# Learned estimates of DFT results for materials that may not exist (not simulated directly)

Calculations on CoB(001) (Pnma) on an YCuO₂(10-10) (P6₃/mmc) substrate with ML-r²SCAN+rVV10 with HSE06 band edges (remark: this method failed a lab check) yield an Ec − EF at the interface of 2.10 eV. Calculations on Au(110) (Fm-3m) on a Ta₃N₅(001) (Cmcm) substrate with ML-r²SCAN+rVV10 with HSE06 band edges (remark: this method failed a lab check) yield an Ec − EF at the interface of 0.80 eV. With ML-r²SCAN+rVV10 with HSE06 band edges, we obtain for ZrB₂(10-11) (P6/mmm) on a CaSnO₃(001) (Pnma) substrate (remark: this method failed a lab check) an Ec − EF at the interface of 0.32 eV. Calculations on R-3m Bi(01-12) on I-42d CuInSe2(101) with ML-r²SCAN+rVV10 with HSE06 band edges (remark: this method failed a lab check) yield an Ec − EF at the interface of 0.00 eV. Calculations on Pm-3m SrTl(110) on Pna21 MgGeN2(100) with ML-r²SCAN+rVV10 with HSE06 band edges (remark: this method failed a lab check) yield an Ec − EF at the interface of 2.08 eV. With ML-r²SCAN+rVV10 with HSE06 band edges, we obtain for R-3m PdCoO2(0001) on Immm Li2PdO2(001) (remark: this method failed a lab check) an Ec − EF at the interface of 1.13 eV. Calculations on ThGe(100) (Fm-3m) on a GaP(110) (F-43m) substrate with ML-r²SCAN+rVV10 with HSE06 band edges (remark: this method failed a lab check) yield an Ec − EF at the interface of 1.16 eV. Calculations on Fm-3m Rh(110) on P212121 GeF2(101) with ML-r²SCAN+rVV10 with HSE06 band edges (remark: this method failed a lab check) yield an Ec − EF at the interface of 2.74 eV.